A fitted model's guesses for possibly hypothetical materials (not calculations):

formula	space group	functional	result
Sr5Ni9Ag2BRh4	I4/mmm	ML-r2SCAN meta-GGA	hyperbolic bandwidth 0.000 eV
NdAgO2	Immm	ML-r2SCAN meta-GGA	high-frequency edge of the phonon DOS 611 1/cm